YNb3(PO4)6 in R3 was studied in ML-r2SCANh (remark: without LO-TO splitting), where its top zone-centre optical mode equals 1288 cm^-1.

Within ML-r2SCAN+rVV10, ScGa3S6 in P31 (remark: without LO-TO splitting) is found to have a top zone-centre optical mode of 414 cm^-1.

Within ML-r2SCAN, Cu4TmLaGe4 in R-3m (remark: without LO-TO splitting) is found to have a top zone-centre optical mode of 241 cm^-1.

Within ML-r2SCAN, W3Pd9Ag6Se2 in P321 (remark: without LO-TO splitting) is found to have a top zone-centre optical mode of 242 cm^-1.

MnCe2Se4 in P1 was studied in ML-r2SCAN (remark: without LO-TO splitting), where its top zone-centre optical mode equals 226 cm^-1.

PbTiNa3Cs3OF12 in P1 was studied in ML-r2SCAN (remark: without LO-TO splitting), where its top zone-centre optical mode equals 739 cm^-1.

Ga4AuK3 in P2/m was studied in ML-r2SCAN (remark: without LO-TO splitting), where its top zone-centre optical mode equals 247 cm^-1.

Al2Ga4Ru5 in R-3m was studied in ML-r2SCAN (remark: without LO-TO splitting), where its top zone-centre optical mode equals 343 cm^-1.